Machine-learning estimates, not calculations

When the Fe–Se complex (Fe<sub>i</sub>–Se<sub>Si</sub>) in c-Si is calculated with surrogate HSE06, the complex binding energy for Se<sub>Si</sub><sup>+1</sup> + Fe<sub>i</sub><sup>+1</sup> -> (Se<sub>Si</sub>-Fe<sub>i</sub>)<sup>+2</sup> (isolated defects minus complex) is 0.16 eV.